Estimates for ideal, clean interfaces

Fd-3m YNi2(111) on P63/mmc WSe2(0001) | ML-estimated r2SCAN+rVV10 (remark: this method failed a lab check: work of separation) | work of separation per unit area 1.43 J/m2
ThGe (100) [Fm-3m]/Cu2O (110) [Pn-3m] | ML-estimated r2SCAN+rVV10 (remark: this method failed a lab check: work of separation) | work of separation per unit area 2.38 J/m2
Pa-3 CoS2(100) on P6322 Ni3N(0001) | ML-estimated r2SCAN+rVV10 | work of separation per unit area 2.78 J/m2
HfH2 (101) [I4/mmm]/HfO2 (100) [Pca21] | ML-estimated r2SCAN+rVV10 (remark: this method failed a lab check: work of separation) | work of separation per unit area 1.69 J/m2